Surrogate-model predictions for known or invented materials.

Q: What does ML-HSE06 + SOC give for the AlSb/In0.4375Ga0.5625As0.25Sb0.75 interface grown on InAs(001) (remark: this method failed a lab check)?
A: The electron barrier from the first layer into the second is -0.78 eV.

Task: estimate the ML-HSE06 + SOC result for the Ge0.46875Si0.53125/Si0.15625Ge0.78125Sn0.0625 interface grown on Si0.25Ge0.75(001) (remark: this method failed a lab check).
Answer: electron barrier from the first layer into the second 0.32 eV

Task: estimate the ML-HSE06 + SOC result for the AlP0.0625As0.9375/Al0.625In0.375P interface grown on AlAs(001) (remark: this method failed a lab check).
Answer: electron barrier from the first layer into the second -0.08 eV

Q: What does ML-HSE06 + SOC give for the In0.75Ga0.25As0.5Sb0.5/Ga0.375Al0.625Sb interface grown on GaSb(110) (remark: this method failed a lab check)?
A: The electron barrier from the first layer into the second is 1.03 eV.

Q: What does ML-HSE06 + SOC give for the MgSe/InSb0.1875As0.8125 interface grown on InP(110) (remark: this method failed a lab check)?
A: The electron barrier from the first layer into the second is -1.08 eV.

Task: estimate the ML-HSE06 + SOC result for the In0.375Al0.25Ga0.375Sb/In0.5Al0.5As0.875P0.125 interface grown on GaAs(001) (remark: this method failed a lab check).
Answer: electron barrier from the first layer into the second 0.14 eV

Q: What does ML-HSE06 + SOC give for the Al0.875In0.125P/AlP0.1875As0.8125 interface grown on InP(001) (remark: this method failed a lab check)?
A: The electron barrier from the first layer into the second is 0.17 eV.

Task: estimate the ML-HSE06 + SOC result for the Ga0.875In0.125As/In0.0625Al0.1875Ga0.75As0.5P0.5 interface grown on GaAs(001) (remark: this method failed a lab check).
Answer: electron barrier from the first layer into the second 0.44 eV

Q: What does ML-HSE06 + SOC give for the AlSb0.8125As0.1875/AlSb0.875As0.125 interface grown on InP(001) (remark: this method failed a lab check)?
A: The electron barrier from the first layer into the second is -0.01 eV.

Q: What does ML-HSE06 + SOC give for the Al0.75Ga0.25As0.375P0.4375Sb0.1875/Ge0.65625Si0.34375 interface grown on Ge(110) (remark: this method failed a lab check)?
A: The electron barrier from the first layer into the second is -0.06 eV.

Q: What does ML-HSE06 + SOC give for the AlP0.9375As0.0625/Ga0.625Al0.375P interface grown on Al0.875Ga0.125P(001) (remark: this method failed a lab check)?
A: The electron barrier from the first layer into the second is 0.37 eV.

Task: estimate the ML-HSE06 + SOC result for the Al0.5625In0.4375As/Ga0.9375In0.0625As interface grown on In0.375Al0.625As(001) (remark: this method failed a lab check).
Answer: electron barrier from the first layer into the second -0.41 eV

Q: What does ML-HSE06 + SOC give for the In0.125Al0.3125Ga0.5625As/Al0.0625Ga0.9375As0.125P0.875 interface grown on GaAs(001) (remark: this method failed a lab check)?
A: The electron barrier from the first layer into the second is -0.10 eV.

Q: What does ML-HSE06 + SOC give for the In0.125Al0.5625Ga0.3125N/Ga0.625In0.375N interface grown on Mg0.0625Zn0.9375O(0001) (remark: this method failed a lab check)?
A: The electron barrier from the first layer into the second is -1.17 eV.

Q: What does ML-HSE06 + SOC give for the Al0.625In0.375P/In0.125Al0.8125Ga0.0625P interface grown on GaAs(001) (remark: this method failed a lab check)?
A: The electron barrier from the first layer into the second is -0.20 eV.

Q: What does ML-HSE06 + SOC give for the In0.1875Al0.6875Ga0.125As/AlP0.125As0.875 interface grown on GaAs(110) (remark: this method failed a lab check)?
A: The electron barrier from the first layer into the second is -0.11 eV.